1. MoB2(01-12)/Rb2PtS2(011) interface: ML-r2SCAN+rVV10 (remark: this method failed a lab check) work of separation 0.97 J m-2
2. Im-3m Li(100) on P42/mnm TaO2(100): ML-r2SCAN+rVV10 (remark: this method failed a lab check) work of separation 1.62 J m-2
3. Sr3Sn2O7(100)/As2Se3(010) interface: ML-r2SCAN+rVV10 (remark: this method failed a lab check) work of separation 0.38 J m-2
4. P63/mmc MnAs(10-11) on Pnma NiSi(001), fit 4: ML-r2SCAN+rVV10 (remark: this method failed a lab check) work of separation 2.36 J m-2